1. Ca1 In2 P2 [R-3m]: ML-r2SCAN electron effective mass 0.206 electron masses
2. Ba3 Cu3 In1 O12 Sc3 [I222]: ML-r2SCAN electron effective mass 5.9 electron masses